LaY3Sc4O12 (Pm, No. 6); ML-r2SCAN meta-GGA (remark: without LO-TO splitting); highest zone-center phonon: 669 cm⁻¹
CaSc2Te3Se (Pc, No. 7); an ML model of an optimally tuned hybrid with spin-orbit coupling; estimated band gap: 1.22 eV
In3Ag5Ru2O14 (I-42d, No. 122); ML-r2SCAN meta-GGA; plasma frequency: 0.94 eV
GeO (P212121), interstitial Cu; an ML model of the study of a defect (r²SCAN, against HSE06's band edges) (remark: further charges may be stable); defect's formation energy in mid-gap, under the growth that favours it: 1.62 eV
a-Se47Ge29Te19Si5; an ML model of a learned potential; density: 4.33 g/cm³
Dy6GaSe4S (C2/m), (131) surface; ML-r²SCAN+rVV10; surface energy: 0.85 J/m²
CuIn2PS2 (I-4m2), N on S's site; ML-r²SCAN with HSE06 band edges (remark: further charges may be stable); transition level above valence band (0/-1): 0.52 eV
Nd(SO4)(OH) (P21/c); ML-r²SCAN+rVV10, averaged at 300 K; mean hole mass: 5.9 mₑ
amorphous W47Sn36Hf17 oxide; ML-r²SCAN+rVV10 (remark: a learned potential made the glass); Young's modulus: 67 GPa
a-S59As30Ga11; ML-r²SCAN with HSE06's shift (remark: a learned potential made the glass; this method failed a lab check); estimated Tauc gap: 1.93 eV
Li5As3P2O15 (P2/c), Li migration by the vacancy mechanism, charge: 3, path: the easiest; ML-r²SCAN on a learned potential's paths; migration barrier: 0.75 eV
SrPd2Sb2 (P4/mmm, No. 123), (001) facet; ML-r2SCAN meta-GGA; surface energy: 0.70 J/m²